Rough figures, taken from calculations and perturbed at random

approximate DFT-HSE06 predicts that a nearest-neighbor Ca_{Hf}–Y_{Hf} pair in m-hafnium(IV) oxide (remark: the host may rearrange around Ca_Hf–Y_Hf(-1)) has a (−1/−3) defect level above the top of the valence band of 1.25 eV.
approximate DFT-HSE06 predicts that a nearest-neighbor In_{Ga}–Si_{As} pair in gallium monoarsenide (remark: In_Ga–Si_As(0) may not be converged) has a (0/−1) defect level above the top of the valence band of 0.11 eV.
approximate DFT-HSE06 predicts that a nearest-neighbor Ge_{Al}–Mg_{Al} pair in sapphire (aluminum(III) oxide) (remark: some electrons of Ge_Al–Mg_Al(-3) may be the host's own; some electrons of Ge_Al–Mg_Al(-4) may be the host's own) has a (−3/−4) defect level above the top of the valence band of 7.9 eV.
approximate DFT-HSE06 predicts that a nearest-neighbor Hf_{Si}–N_{O} pair in alpha-quartz silicon(IV) oxide (remark: Hf_Si–N_O(+3) may not be converged) has a (+3/+2) defect level above the top of the valence band of 0.45 eV.
approximate DFT-HSE06 predicts that a nearest-neighbor F_{O}–V_{Hf} pair in hafnon (hafnium(IV) silicate) (remark: F_O–v_Hf(-5) has rearranged away from the named sites; the host may rearrange around F_O–v_Hf(-5); F_O–v_Hf(-5) may not be converged) has a (−3/−5) defect level above the top of the valence band of 7.08 eV.
approximate DFT-HSE06 predicts that a nearest-neighbor Nb_{Zr}–V_{O} pair in baddeleyite (zirconium(IV) oxide) has a (+2/+1) defect level above the top of the valence band of 3.76 eV.
approximate DFT-HSE06 predicts that a nearest-neighbor Y_{Ge}–H_{i} pair in α-quartz germanium(IV) oxide (remark: the host may rearrange around Y_Ge–H_i(-2); at or just beyond a band edge in HSE06) has a (0/−2) defect level above the top of the valence band of 5.74 eV.
approximate DFT-HSE06 predicts that Hf on Y's site next to Si on Y's site in cubic Y2O3 (Ia-3) has a (0/−1) defect level above the top of the valence band of 4.4 eV.
approximate DFT-HSE06 predicts that Ti on Si's site in 4H-SiC (P63mc) has a (0/−1) defect level above the top of the valence band of 3.41 eV.
approximate DFT-HSE06 predicts that a nearest-neighbor B_{Mg}–Sc_{Mg} pair in magnesium monoxide has a (+2/+1) defect level above the top of the valence band of 5.78 eV.